ML estimates for real and hypothetical materials (not calculations).

Ga4AlN5 in I-4, neutral N vacancy, N-rich / ML-r2SCAN / formation energy E_f 4.1 eV
Y2Mg2O5 in P-3m1, neutral Y vacancy, Y-rich / ML-r2SCAN / formation energy E_f 12.9 eV
yttrium ruthenium antimonide (Y3RuSb4) in Pmc21, neutral V_Y center, Y-rich / ML-r2SCAN / formation energy E_f 3.9 eV
magnesium aluminum selenide (Mg3Al2Se6) in C2, neutral V_Se center, Se-rich / ML-r2SCAN / formation energy E_f 3.4 eV
strontium gallate (SrGa2O4) in P21/c, neutral V_Sr center, Sr-rich / ML-r2SCAN / formation energy E_f 10.6 eV
Y2O2(SnP2) in P-3m1, neutral V_O center, O-rich / ML-r2SCAN / formation energy E_f 5.3 eV
potassium lead scandium oxide (K2PbSc2O6) in P212121, neutral V_O center, O-rich / ML-r2SCAN / formation energy E_f 2.5 eV
CuCrSO6 in P42nm, neutral V_Cr center, Cr-rich / ML-r2SCAN+U / formation energy E_f 9.2 eV
ordered Ti0.5Zr0.5N in Pnma, neutral V_Ti center, Ti-rich / ML-r2SCAN / formation energy E_f 3.1 eV
lutetium scandium iron germanide (LuScFe12Ge12) in Amm2, neutral V_Fe center, Fe-rich / ML-r2SCAN / formation energy E_f 0.7 eV
intermetallic Zr6NiBi2 in P-62m, neutral V_Zr center, Zr-rich / ML-r2SCAN / formation energy E_f 2.4 eV
Y8Tm5Pd15S12 in P63mc, neutral Pd vacancy, Pd-rich / ML-r2SCAN / formation energy E_f 0.2 eV
In3GeO6 in R-3, neutral O vacancy, O-rich / ML-r2SCAN / formation energy E_f 3.1 eV
ordered Si2.5Ge2.5Te6 in R3m, neutral V_Te center, Te-rich / ML-r2SCAN+rVV10 / formation energy E_f 1.4 eV
CuPtGeS2 in Cmc21, neutral V_S center, S-rich / ML-r2SCAN / formation energy E_f 2.0 eV
hafnium gallium carbide (Hf2Ga3C4) in P63/mmc, neutral V_C center, C-rich / ML-r2SCAN / formation energy E_f 0.9 eV
NiW2O6 in P21/c, neutral O vacancy, O-rich / ML-r2SCAN / formation energy E_f 5.0 eV
intermetallic SrAgMo6Y8 in P1, neutral V_Y center, Y-rich / ML-r2SCAN / formation energy E_f 2.2 eV
potassium gallium selenide (KGaSe2) in I-42d, neutral V_K center, K-rich / ML-r2SCAN+rVV10 / formation energy E_f 3.6 eV
scandium titanium oxide (Sc2Ti2O7) in Fd-3m, neutral V_O center, O-rich / ML-r2SCAN / formation energy E_f 4.7 eV
zinc aluminum telluride (ZnAl2Te4) in I-4, neutral V_Zn center, Zn-rich / ML-r2SCAN+rVV10 / formation energy E_f 2.5 eV
strontium cobalt iron oxide (Sr2CoFeO6) in Cmmm, neutral V_O center, O-rich / ML-r2SCAN+U / formation energy E_f 0.4 eV
intermetallic Mo2PtRh3 in I41md, neutral V_Pt center, Pt-rich / ML-r2SCAN / formation energy E_f 2.9 eV
intermetallic Sc2CuAg in P4/mmm, neutral V_Cu center, Cu-rich / ML-r2SCAN / formation energy E_f 1.2 eV
Mg6Pt2Au in P-3m1, neutral Mg vacancy, Mg-rich / ML-r2SCAN / formation energy E_f 1.0 eV
intermetallic IrBa in Cmcm, neutral V_Ba center, Ba-rich / ML-r2SCAN / formation energy E_f 2.3 eV
terbium iridium germanide (Tb3IrGe2) in Pnma, neutral V_Tb center, Tb-rich / ML-r2SCAN / formation energy E_f 3.4 eV
Cs3TeO4I in P3m1, neutral O vacancy, O-rich / ML-r2SCAN / formation energy E_f 1.6 eV
lithium scandium telluride (LiScTe2) in R-3m, neutral V_Sc center, Sc-rich / ML-r2SCAN+rVV10 / formation energy E_f 5.7 eV
titanium manganese palladium nitride (Ti3Mn14Pd7N8) in Cm, neutral V_Mn center, Mn-rich / ML-r2SCAN / formation energy E_f 1.1 eV
Na2OsF7 in P21/c, neutral Os vacancy, Os-rich / ML-r2SCAN / formation energy E_f 10.6 eV
InSbS in C2/m, neutral V_S center, S-rich / ML-r2SCAN+rVV10 / formation energy E_f 2.5 eV